LuSbBr₆ (C2)
functional: ML-r2SCAN + SOC
SOC-induced valence-band spin splitting: 55.94 meV

Li2GaO2F (Pmmn)
functional: ML-r2SCAN + SOC
SOC-induced valence-band spin splitting: 0.00 meV

C₂₀H₂₈NiNa₂O₂₆ (C2/m)
functional: ML-r2SCAN + SOC
SOC-induced valence-band spin splitting: 0.00 meV

K₂TiI₂Cl₄ (I4/mmm)
functional: ML-r2SCAN + SOC
SOC-induced valence-band spin splitting: 0.00 meV

Rb₂AgLuF₆ (I4/m)
functional: ML-r2SCAN + SOC
SOC-induced valence-band spin splitting: 0.00 meV

Y₃BO₆ (yttrium oxyborate) (Cmc2₁)
functional: ML-r2SCAN + SOC
SOC-induced valence-band spin splitting: 0.25 meV

Hf₅Ni₄B₆O₂₄ (Pm)
functional: ML-r2SCAN + SOC
SOC-induced valence-band spin splitting: 0.23 meV

Ba₈Sr₄Sc₄In₂O₂₁ (P-1)
functional: ML-r2SCAN + SOC
SOC-induced valence-band spin splitting: 0.00 meV

InB₂O₄F (P3₂)
functional: ML-r2SCAN + SOC
SOC-induced valence-band spin splitting: 1.49 meV

Y₈In₄As₉N₃ (P2₁)
functional: ML-r2SCAN + SOC
SOC-induced valence-band spin splitting: 0.07 meV

InHf₂(PO₄)₃ (R-3c)
functional: ML-r2SCAN + SOC
SOC-induced valence-band spin splitting: 0.00 meV

SbPO4 (Pnma)
functional: ML-r2SCAN + SOC
SOC-induced valence-band spin splitting: 0.00 meV

CsRbY₂P₄Se₁₄ (C2)
functional: ML-r2SCAN + SOC
SOC-induced valence-band spin splitting: 12.68 meV

InGa4As5 (P21)
functional: ML-r2SCAN + SOC
SOC-induced valence-band spin splitting: 0.10 meV

TlLa(BSe3)2 (R-3)
functional: ML-r2SCAN + SOC
SOC-induced valence-band spin splitting: 0.00 meV

C₉H₇At₂Mo (P-1)
functional: ML-r2SCAN + SOC
SOC-induced valence-band spin splitting: 0.00 meV

CaLu₂O₄ (Cmcm)
functional: ML-r2SCAN + SOC
SOC-induced valence-band spin splitting: 0.00 meV

Cs₆KRb₂LuBi₃Sb (P2₁/m)
functional: ML-r2SCAN + SOC
SOC-induced valence-band spin splitting: 0.00 meV

BaGaBi5Se9S (P2/m)
functional: ML-r2SCAN + SOC
SOC-induced valence-band spin splitting: 0.00 meV

ZrSn(PSe₄)₂ (P-1)
functional: ML-r2SCAN + SOC
SOC-induced valence-band spin splitting: 0.00 meV

C₁₄H₁₁FO₂ (P-1)
functional: ML-r2SCAN + SOC
SOC-induced valence-band spin splitting: 0.00 meV

Li3Tm2Ti2Ru3O16 (Cc)
functional: ML-r2SCAN + SOC
SOC-induced valence-band spin splitting: 0.20 meV

NaVO₃ (sodium metavanadate) (Cmc2₁)
functional: ML-r2SCAN + SOC
SOC-induced valence-band spin splitting: 0.01 meV

CsNaGa2Cl8 (R-3)
functional: ML-r2SCAN + SOC
SOC-induced valence-band spin splitting: 0.00 meV

Lu₂TaO₅F (R-3m)
functional: ML-r2SCAN + SOC
SOC-induced valence-band spin splitting: 0.00 meV

ordered Sr₀.₅Ca₂.₅As₂ (C2/m)
functional: ML-r2SCAN + SOC
SOC-induced valence-band spin splitting: 0.00 meV

C10H12N4Ru (P21)
functional: ML-r2SCAN + SOC
SOC-induced valence-band spin splitting: 5.48 meV

Sr₅Au₂Te₆ (P1)
functional: ML-r2SCAN + SOC
SOC-induced valence-band spin splitting: 20.31 meV

BaCa₂Zr₂O₇ (Imm2)
functional: ML-r2SCAN + SOC
SOC-induced valence-band spin splitting: 0.11 meV

PdSb₂S₆ (Pmna)
functional: ML-r2SCAN + SOC
SOC-induced valence-band spin splitting: 0.00 meV

C10H9ClN4Se (P-1)
functional: ML-r2SCAN + SOC
SOC-induced valence-band spin splitting: 0.00 meV

ZnPt₂S₃ (P4₁2₁2)
functional: ML-r2SCAN + SOC
SOC-induced valence-band spin splitting: 3.06 meV